Machine-learning estimates, not calculations

Compound	Theory	Remark	Work of separation [J/m²]
P4/mmm TiAlN2(001) [rock salt (100)] on I4/mmm Ba2ZrO4(110)	surrogate r2SCAN+rVV10	this method failed a lab check: work of separation	1.28
Fm-3m TbAs(100) on P63mc CdS(10-10)	surrogate r2SCAN+rVV10	this method failed a lab check: work of separation	0.7
Fm-3m Pd(100) on P63/mmc PtSb(10-10)	surrogate r2SCAN+rVV10	-	2.81
Fm-3m GeTe(100) on R-3m TlBiTe2(10-14)	surrogate r2SCAN+rVV10	-	0.5
P6222 NbGe2(0001) on Pnnm RuP2(010)	surrogate r2SCAN+rVV10	this method failed a lab check: work of separation	2.49
Fm-3m TiC(100) on Pmc21 AlGaN2(010) [wurtzite (10-10)]	surrogate r2SCAN+rVV10	this method failed a lab check: work of separation	1.51
Pb(111) on PdSi(011) (MnP structure)	surrogate r2SCAN+rVV10	this method has passed no lab check, and failed one on pairs that react	1.39
P6/mmm YB2(10-11) on Cmc21 MoP2(010)	surrogate r2SCAN+rVV10	-	2.52
Pm-3m RbGeI3(100) on Pca21 PtGeSe(010)	surrogate r2SCAN+rVV10	-	0.5
P4/nmm ZrSiS(001) on P21/c HfO2(10-1)	surrogate r2SCAN+rVV10	this method failed a lab check: work of separation	0.74
Fm-3m KCl(110) on C2/c GdNbO4(110)	surrogate r2SCAN+rVV10	-	0.96
P63/mmc Ti3AlC2(0001) on Pm-3m TlCl(100)	surrogate r2SCAN+rVV10	this method failed a lab check: work of separation	1.04
Pnma TiSi(001) on Pnnm CuSe2(001)	surrogate r2SCAN+rVV10	-	2.11
I-4 BAsO4(100) on F-43m CdTe(110)	surrogate r2SCAN+rVV10	-	0.41
Pnnm PtGe2(110) on P63/mmc Mg(10-10)	surrogate r2SCAN+rVV10	-	1.56
F-43m LuNiSb(110) on P63/mmc WSe2(0001)	surrogate r2SCAN+rVV10	-	0.6
Cmcm HfSi2(010) on P4/mmm NbRu(110)	surrogate r2SCAN+rVV10	-	4.91
Zr(0001)/LaAlO3(10−10) interface	surrogate r2SCAN+rVV10	this method failed a lab check: a work of adhesion's change between two substrates	2.47
Pnma Ir3Si4(100) on Fm-3m YP(100)	surrogate r2SCAN+rVV10	-	1.49
P6222 TaGe2(0001) on P-31c Ti6O(0001)	surrogate r2SCAN+rVV10	-	4.77
P63/mmc Cr2AlC(0001) on C2/m TaTe2(20-1)	surrogate r2SCAN+rVV10	-	1.91
Pbam Ti9Se2(010) on Fm-3m SrF2(111)	surrogate r2SCAN+rVV10	this method failed a lab check: work of separation	0.67
P-3m1 ZrS2(0001) on P21/c Ag2SiS3(10-1)	surrogate r2SCAN+rVV10	-	0.21
Fm-3m TaN(100) on Fm-3m NdTe(100)	surrogate r2SCAN+rVV10	-	1.47
Tl(0001)/Li3PO4(110) interface	surrogate r2SCAN+rVV10	this method failed a lab check: a work of adhesion's change between two substrates	0.34
Ga(010)/LiF(110) interface	surrogate r2SCAN+rVV10	this method failed a lab check: a work of adhesion's change between two substrates	0.37
P63/mmc LaSeF(10-10) on P4mm PbTiO3(100)	surrogate r2SCAN+rVV10	-	0.8
Cmcm Fe3Al2Si4(010) on Fm-3m KI(110)	surrogate r2SCAN+rVV10	this method failed a lab check: work of separation	0.47
I41/a CaMoO4(101) on Fm-3m LiBr(100)	surrogate r2SCAN+rVV10	-	0.41
P63/mmc Co(0001) on F-43m GaP(111)B	surrogate r2SCAN+rVV10	this method failed a lab check: work of separation	2.91
Pm-3m HfRu(110) on Fd-3m YPt2(110)	surrogate r2SCAN+rVV10	-	3.57
Pm-3m TiRu(110) on Pnma GeSe(001)	surrogate r2SCAN+rVV10	this method failed a lab check: work of separation	2.52